Compound  Symmetry  Case  Method  Lattice component of thermal diffusivity [mm²/s]
RbCr5O8  C2/m  at a temperature of 300 K  ML-r2SCAN  5.6
SrAl4O7  C2/c  at a temperature of 300 K  ML-r2SCAN  3.73
LiLaTe2  Pmmn  at a temperature of 300 K  ML-r2SCAN+rVV10  1.71
CoTi2O5  Cmcm  at 300 K  ML-r2SCAN+U  2.97
Gd5CdB5O16  P-3m1  at a temperature of 300 K  ML-r2SCAN  0.93
KAcSiS4  P21  at a temperature of 300 K  ML-r2SCAN+rVV10  0.52
Ca4Te7As4Se3  P2/c  at a temperature of 300 K  ML-r2SCAN  0.60
GeAsSe  C2/m  at a temperature of 300 K  ML-r2SCAN+rVV10  4.8
La2ScBiS6  P21/c  at 300 K  ML-r2SCAN  0.91
MnV2O6  C2/c  at a temperature of 300 K  ML-r2SCAN+U  1.15
Fe3At4F2  Pnc2  at 300 K  ML-r2SCAN+rVV10  0.89
CaGeSi3O9  P-6c2  at a temperature of 300 K  ML-r2SCAN  2.45
Tm4Se3S3  I213  at 300 K  ML-r2SCAN  1.57
ZnAlSbTe  R3m  at a temperature of 300 K  ML-r2SCAN+rVV10  11.8
GaGeI  Cmcm  at a temperature of 300 K  ML-r2SCAN+rVV10  3.81
Ba5Pt2O9  P321  at a temperature of 300 K  ML-r2SCAN  0.86
BeZn2Se3  C2221  at a temperature of 300 K  ML-r2SCAN+rVV10  7.5
Ga6GeAs4Se5  C2  at a temperature of 300 K  ML-r2SCAN+rVV10  5.5
TiMnCu8Te8  I-42m  at a temperature of 300 K  ML-r2SCAN+rVV10  2.12
AgGa5Se4S4  P-42m  at a temperature of 300 K  ML-r2SCAN+rVV10  1.79
KCu3O2  P-3m1  at 300 K  ML-r2SCAN  0.83
MnS2  P21/c  at 300 K  ML-r2SCAN+rVV10  7.7
Ba2AlCrNi2AuO12  P2/m  at a temperature of 300 K  ML-r2SCAN  1.96
Sr3W2Se9  R-3c  at a temperature of 300 K  ML-r2SCAN  0.354